Machine-learning estimates, not calculations

Q: What does ML-estimated HSE06 give for a nearest-neighbor pair of an oxygen atom at an interstitial site and cadmium replacing an indium atom in bixbyite In2O3 in Ia-3?
A: The binding energy evaluated at mid-gap is 0.57 eV.

Task: estimate the ML-predicted HSE06 result for Ga on As's site next to Ge on Ga's site in zinc-blende GaAs.
Answer: neutral complex dissociation energy 1.75 eV

Task: estimate the surrogate HSE result for a defect pair of a C interstitial and vanadium replacing C in 4H-SiC.
Answer: binding energy of the complex (vanadium_C^0 + C_i^0 ⇌ (vanadium_C-C_i)^0, positive = bound) 1.92 eV

Task: estimate the ML-estimated HSE06 result for S on O's site next to Si on Hf's site in zircon-type HfSiO4.
Answer: binding energy of the +4 complex 3.04 eV

Q: What does estimated HSE06 give for the 1NN complex of interstitial N with a single N interstitial in monoclinic HfO2?
A: The Fermi-level-dependent binding energy at the conduction band's bottom is -1.05 eV.

Task: estimate the estimated HSE06 result for O on N's site next to Sn on Al's site in wurtzite AlN in P63mc.
Answer: energy gain upon O_N(+1) + Sn_Al(-1) → O_N–Sn_Al(0) 2 eV

Q: What does estimated HSE06 give for Pt at a Si site next to a Cl atom at an interstitial site in diamond cubic Si?
A: The neutral complex dissociation energy is 1.46 eV.

Task: estimate the surrogate HSE06 result for Al substituting for Ga paired with a Mn atom occupying a Ga site in β-Ga2O3.
Answer: binding energy (positive if they attract) (Al_Ga(0) + Mn_Ga(+2) → Al_Ga–Mn_Ga(+2)) -0.02 eV

Task: estimate the ML-predicted HSE06 result for an extra C atom between lattice sites in the first coordination shell of the Sb_Ga substitutional defect in wurtzite GaN.
Answer: binding energy of the neutral pair 1.81 eV

Q: What does ML-HSE06 give for Mg substituting for Al paired with Mg on the Al site in alpha-Al2O3?
A: The binding energy with pair and constituents neutral is 0.46 eV.

Q: What does ML-estimated HSE06 give for an extra, interstitial copper atom beside sulfur on the carbon site in C in Fd-3m?
A: The binding energy (positive if they attract) (S_C(0) + Cu_i(-1) → S_C–Cu_i(-1)) is 2.56 eV.

Q: What does estimated HSE06 give for Ti on the La site beside a Ca_Al substitution in rhombohedral LaAlO3 in R-3c?
A: The neutral-state association energy is 3.38 eV.